Surrogate-model predictions

a film of tetragonal MnAl(001) on kesterite Cu2ZnSnS4(100) was studied in ML-predicted r²SCAN+rVV10 (remark: this method failed a lab check: work of separation), where its ideal work of separation (W_sep) equals 2.23 J/m2.
Within ML-predicted r²SCAN+rVV10, R-3m B13C2(01-12) on Fdd2 Ba3P4(110) (remark: this method failed a lab check: work of separation) is found to have an ideal work of separation (W_sep) of 1.47 J/m2.
Within ML-predicted r²SCAN+rVV10, Pnnm PtGe2(010) on R-3c InF3(01-12) (remark: this method failed a lab check: work of separation) is found to have an ideal work of separation (W_sep) of 0.82 J/m2.
P21/c Co2Al9(001) on Fm-3m PbS(100) was studied in ML-predicted r²SCAN+rVV10 (remark: this method failed a lab check: work of separation), where its ideal work of separation (W_sep) equals 1.18 J/m2.
Pnma SrZrO3(001) on Pm-3m TlBr(110) was studied in ML-predicted r²SCAN+rVV10, where its ideal work of separation (W_sep) equals 0.83 J/m2.
a film of tetragonal Ba2Nb5O9(001) on hexagonal TiSe(10-10) was studied in ML-predicted r²SCAN+rVV10, where its ideal work of separation (W_sep) equals 0.75 J/m2.
Within ML-predicted r²SCAN+rVV10, a film of cubic TaIr3(100) on orthorhombic CaZrO3(010) (remark: this method failed a lab check: work of separation) is found to have an ideal work of separation (W_sep) of 3.08 J/m2.
Within ML-predicted r²SCAN+rVV10, AgMg(110) in contact with ZnWO4(010) (remark: this method failed a lab check: a work of adhesion's change between two substrates) is found to have a separation work of 1.02 J/m2.
a film of hexagonal Nb2AlC(0001) on anti-ThCr2Si2-type La2BiO2(103) was studied in ML-predicted r²SCAN+rVV10, where its ideal work of separation (W_sep) equals 2.32 J/m2.
Within ML-predicted r²SCAN+rVV10, a film of L12 VRh3(110) on zinc-blende AlSb(110) (remark: this method failed a lab check: work of separation) is found to have an ideal work of separation (W_sep) of 2.94 J/m2.
Pmmn Cu3Sn(021) on Fm-3m La(111) was studied in ML-predicted r²SCAN+rVV10, where its ideal work of separation (W_sep) equals 2.38 J/m2.
Within ML-predicted r²SCAN+rVV10, Pm-3m TiRe(100) on P63/mmc Mg(10-11) is found to have an ideal work of separation (W_sep) of 3.47 J/m2.